Estimates from a network trained on simulations for known or invented materials (not simulated directly).

trigonal K₃Rb₆TeS₂I₃ (No. 164) was studied in ML-r2SCAN and r2SCAN+rVV10, where its sub-gap reflectivity R equals 0.075.
Within ML-HSE, triclinic CaSc₂VO₆ (No. 1) is found to have a sub-gap reflectivity R of 0.122.
cubic BaSrRuH₆ (No. 216) was studied in ML-r²SCAN, where its sub-gap reflectivity R equals 0.120.
Within ML-HSE, monoclinic Sr₃MoO₆ (No. 14) is found to have a sub-gap reflectivity R of 0.110.
monoclinic CeVO₄Cl (No. 12) was studied in ML-r²SCAN, where its sub-gap reflectivity R equals 0.160.
Within ML-r2SCAN and r2SCAN+rVV10, monoclinic Zn₂CdS₃ (No. 9) is found to have a sub-gap reflectivity R of 0.161.
Within ML-r²SCAN, La2WO6 (I41/acd) is found to have a sub-gap reflectivity R of 0.117.
Within ML-HSE, trigonal Y₂O₂Se (No. 164) is found to have a sub-gap reflectivity R of 0.143.
Within ML-r2SCAN and r2SCAN+rVV10, monoclinic CsHf₂I₉ (No. 13) is found to have a sub-gap reflectivity R of 0.131.
monoclinic CdZn₃S₄ (No. 6) was studied in ML-r²SCAN, where its sub-gap reflectivity R equals 0.159.
Li5TiAgF12 (C2/m) was studied in ML-r²SCAN, where its sub-gap reflectivity R equals 0.0560.
Within ML-HSE, monoclinic Ca₆La₂Bi₄Te₉O₆ (No. 12) is found to have a sub-gap reflectivity R of 0.268.
orthorhombic AgZn₂Cl₅ (No. 63) was studied in ML-r2SCAN and r2SCAN+rVV10, where its sub-gap reflectivity R equals 0.077.
Within ML-HSE, monoclinic ZnIn₂Se₂S₂ (No. 5) is found to have a sub-gap reflectivity R of 0.174.
Within ML-HSE, hexagonal KInO₂ (No. 194) is found to have a sub-gap reflectivity R of 0.089.
Within ML-r²SCAN, K2LaZrInBi2O8 (P-1) is found to have a sub-gap reflectivity R of 0.140.